* HfK2MgS4 [R-3, rhombohedral]: ML-TASK predicted band gap 3.08 eV
* Li2Na9P2S20Sb7 [P1, triclinic]: ML-r2SCAN meta-GGA electronic permittivity 4.95
* ScTi15N16S8 [P3m1], (10-10) surface: ML-DFT-LDA surface energy 1.36 J/m²
* Er3Ga12Ho6Ti6Tm2 [I4/mmm, tetragonal]: ML-r2SCAN meta-GGA shear modulus 51 GPa
* Li8N2Te [I41md, tetragonal], O replacing N (O_N), in the growth limit that most favours this defect: ML-r2SCAN with HSE06 band edges (remark: further charges may be stable) formation energy with Fermi level in mid gap 0.43 eV
* MnNi2Te4 [C2/m, monoclinic]: ML-r2SCAN meta-GGA plasma frequency 3.27 eV
* Al5Li3N6 [R3m, rhombohedral], (11-20) slab: ML-r2SCAN meta-GGA ionization potential 4.47 eV
* Tl2SiTe3 [Pnma]: ML-r2SCAN meta-GGA hole mass 0.63 m_e
* CaLaPd4 [F-43m]: ML-r2SCAN meta-GGA plasma frequency 3.60 eV
* interface of Ge with ZnS0.5Se0.3125Te0.1875, strained to Ge (001): ML-HSE06 + spin-orbit coupling (remark: this method failed a lab check) hole barrier from the first layer into the second 1.29 eV
* Ca9W23Zr4 [P31m, trigonal], (0001) slab: ML-r2SCAN meta-GGA surface energy 0.51 J/m²
* Cl4EuLi [R-3c, rhombohedral]: ML-r2SCAN+rVV10 mean electron effective mass 9.3 electron masses
* In–Ge–Te–S glass (6 at.% In, 25 at.% Ge, 50 at.% Te and 19 at.% S): ML-r2SCAN+rVV10 (remark: a learned potential made the glass) density 4.94 g/cm³
* non-crystalline Fe–Zr–B (70 at.% Fe, 15 at.% Zr and 15 at.% B): ML-r2SCAN meta-GGA (remark: a learned potential made the glass) density 7.24 g/cm³
* BaO14P4Sc2 [P-1, triclinic]: ML-r2SCAN+U and HSE06 electronic permittivity 2.69
* As6PrRh16Sn4 [C2/c, monoclinic]: ML-r2SCAN+rVV10 formation energy -0.53 eV per atom
* Ag3GdO3 [Pnma, orthorhombic]: ML-HSE06 hybrid DFT predicted band gap 1.90 eV
* interface of AlAs0.9375P0.0625 with GaAs0.625P0.375, strained to GaAs (001): ML-HSE06 + spin-orbit coupling (remark: this method failed a lab check) hole barrier from the first layer into the second -0.51 eV
* CsTlCdMnO4 [P21]: ML-HSE06 hybrid DFT predicted band gap 1.62 eV
* tetragonal GeO2 (110) deposited on orthorhombic RbO (011): ML-r2SCAN+rVV10 with HSE06 band edges valence offset (film less substrate) -3.08 eV
* MgSnN2 (magnesium tin nitride) [I-42d, tetragonal], O replacing N (O_N): ML-HSE06 hybrid DFT (remark: further charges may be stable) transition level above valence band (+1/0) 2.18 eV
* Al2BiSb [Pna21, orthorhombic]: ML-r2SCAN+rVV10 mean electron effective mass 0.140 electron masses
* In0.4375Ga0.5625As/Al0.1875Ga0.8125As0.75Sb0.25 on GaAs(001): ML-HSE06 + spin-orbit coupling (remark: this method failed a lab check) hole barrier from the first layer into the second -0.13 eV
* ClHf6S5 [C2/m, monoclinic]: ML-r2SCAN meta-GGA formation energy -1.42 eV per atom